ML-DFT-r2SCAN predicts that AuSbO3 (P1) has a largest phonon DOS gap of 58 cm⁻¹.

ML-DFT-r2SCAN predicts that Sr3Sc3Ga4Si4Ni6 (#6) has a minimum principal-axis bare plasma energy ħω_p,min of 1.41 eV.

ML-DFT-r2SCAN gives Sn2NiAu3 (P4mm) a C12 of 98 GPa.

ML-DFT-r2SCAN predicts that InMnSi (#189) has a dip position in the reflection spectrum of 485 nm.